Surrogate-model predictions for possibly hypothetical materials

## In2AlAs3 (space group #119), Al–In antisite pair, charge: 0
ML-r2SCAN+rVV10 results
defect formation energy E_form of a closely spaced antisite pair: -0.07 eV

## PtAu2CrO6 (space group #76), Pt–Cr antisite pair, charge: 0
ML-r2SCAN meta-GGA results
defect formation energy E_form of a closely spaced antisite pair: 0.24 eV

## ordered Mg0.9375Cd0.0625O (space group #123), Mg–Cd antisite pair, charge: 0
ML-r2SCAN meta-GGA results
defect formation energy E_form of a closely spaced antisite pair: -0.51 eV

## LiAlC4N4 (space group #215), Al–Li antisite pair, charge: 0
ML-r2SCAN meta-GGA results
defect formation energy E_form of a closely spaced antisite pair: 3.98 eV

## BiGaO3 (space group #33), Bi–Ga antisite pair, charge: 0
ML-r2SCAN meta-GGA results
defect formation energy E_form of a closely spaced antisite pair: 1.93 eV

## Ca2Ag2MgO2S2 (space group #139), Ag–Mg antisite pair, charge: 0
ML-r2SCAN meta-GGA results
defect formation energy E_form of a closely spaced antisite pair: 1.35 eV

## Ga3Sb3Rh4Au7 (space group Pnma), Sb and Au on each other's sites, charge: 0
ML-r2SCAN meta-GGA results
defect formation energy E_form of a closely spaced antisite pair: 0.97 eV

## Ba4RhO6 (space group R-3c), Rh and Ba on each other's sites, charge: 0
ML-r2SCAN meta-GGA results
defect formation energy E_form of a closely spaced antisite pair: 3.04 eV

## Sc7In2Te2 (space group #44), In–Te antisite pair, charge: 0
ML-r2SCAN meta-GGA results
defect formation energy E_form of a closely spaced antisite pair: 0.68 eV

## Ca2NiGa (space group #160), Ga–Ni antisite pair, charge: 0
ML-r2SCAN+rVV10 results
defect formation energy E_form of a closely spaced antisite pair: 0.52 eV

## Nb3Zn3As (space group #227), Zn–Nb antisite pair, charge: 0
ML-r2SCAN meta-GGA results
defect formation energy E_form of a closely spaced antisite pair: 2.41 eV

## CuMn2WN4 (space group I-4), Mn and N on each other's sites, charge: 0
ML-r2SCAN meta-GGA results
defect formation energy E_form of a closely spaced antisite pair: 5.77 eV